## FeGeSbO6 (space group P42nm)
ML-r2SCAN+U, with HSE06's ε∞ results
static dielectric constant: 14

## Ba2ScNbO6 (space group P21/c)
ML-r2SCANh results
static dielectric constant: 45

## GeSe3 (space group P43)
ML-r2SCAN results
static dielectric constant: 9

## Al6ZnOs4Si (space group P21)
ML-r2SCAN results
static dielectric constant: 38

## BeLa7F23 (space group Cmmm)
ML-r2SCAN and HSE06 results
static dielectric constant: 11

## Ba3GeTe (space group Pnma)
ML-r2SCAN and r2SCAN+rVV10 results
static dielectric constant: 22

## MgY3CsSe6 (space group P63/mmc)
ML-r2SCAN and r2SCAN+rVV10 results
static dielectric constant: 12

## Mo2Nb3Ta3H2O22 (space group I4mm)
ML-r2SCAN results
static dielectric constant: 34